Learned estimates of DFT results for real and hypothetical materials (not first-principles results)

Calculations on the AlPO4(10−12) (berlinite structure)–Ta(110) interface with ML-r2SCAN+rVV10 (remark: this method failed a lab check) yield a work of separation of 1.5 J/m². With ML-r2SCAN+rVV10, we obtain for the Zr-terminated CaZrO3(010) (orthorhombic perovskite structure)–CuAu(101) interface (remark: this method failed a lab check) a work of separation of 1.1 J/m². With ML-r2SCAN+rVV10, we obtain for the TeO2(101) (paratellurite structure)–K(110) interface (remark: this method failed a lab check) a work of separation of 1.2 J/m². With ML-r2SCAN+rVV10, we obtain for Rh(111) on HfGeO4(112) (scheelite structure) (remark: this method failed a lab check) a work of separation of 1.9 J/m². Calculations on Os(0001) on ZrSi2(111) (C49 structure) with ML-r2SCAN+rVV10 (remark: this method failed a lab check) yield a work of separation of 4.1 J/m². With ML-r2SCAN+rVV10, we obtain for the TiSi(210) (FeB structure)–Au(111) interface (remark: this method failed a lab check) a work of separation of 2.5 J/m². With ML-r2SCAN+rVV10, we obtain for the InTaO4(010) (wolframite structure)–Ti(0001) interface (remark: this method failed a lab check) a work of separation of 3.7 J/m². Calculations on Sb(0001) on Mo-ended Mo2B(001) (CuAl2 structure) with ML-r2SCAN+rVV10 (remark: this method failed a lab check) yield a work of separation of 2.3 J/m². Calculations on the Ta2O5(110) (B-type pentoxide structure)–Rh(001) interface with ML-r2SCAN+rVV10 (remark: this method failed a lab check) yield a work of separation of 1.5 J/m². With ML-r2SCAN+rVV10, we obtain for the ZnO(10−10) (wurtzite structure)–Ni(001) interface (remark: this method failed a lab check) a work of separation of 2.1 J/m². With ML-r2SCAN+rVV10, we obtain for the SrO-terminated SrTiO3(001) (cubic perovskite structure)–TiN(001) interface (remark: this method failed a lab check) a work of separation of 0.8 J/m². With ML-r2SCAN+rVV10, we obtain for the TaC(001) (rock salt structure)–Ir(001) interface (remark: this method failed a lab check) a work of separation of 4.2 J/m².